Neural-network predictions for known or invented materials (not simulated directly).

Crystal; Symmetry; Case; Theory; Remark; Result
(10-1) Al2InZnSiN5 surface; P2_1; -; ML-r2SCAN; -; ionization potential 5.29 eV
NbN; Fm-3m; (111) surface; ML-r2SCAN; -; E_ad of Cl using r²SCAN -2.29 eV
Cs2Sr2SbP; P4mm; -; ML-r²SCAN+rVV10; without LO-TO splitting; highest optical phonon frequency at Γ 200 cm⁻¹
ZnCN2; R-3m; Zn on the N site; ML-r²SCAN with HSE06 band edges; further charges may be stable; (+/0) thermodynamic transition level above the valence band edge 2.23 eV